- Mo<sub>5</sub>SiTe<sub>2</sub> [I4/mcm], (001) slab: ML-r2SCAN meta-GGA surface energy 0.43 J/m2
- Ca<sub>2</sub>O<sub>6</sub>SbSc [C2/m], (100) slab: ML-r2SCAN meta-GGA ionization energy 6.08 eV
- F<sub>2</sub>Ge<sub>2</sub>LiO<sub>8</sub>Tb<sub>3</sub> [C2/c], S<sub>F</sub>: ML-r2SCAN with HSE06 band edges (remark: further charges may be stable; 4f levels left out) transition level above valence band (0/-1) 2.67 eV
- L12 CuAu<sub>3</sub>(110) contact to orthorhombic Ag<sub>2</sub>O<sub>3</sub>(010): ML-r2SCAN+rVV10 with HSE06 band edges (remark: this method failed a lab check) electron barrier 0.36 eV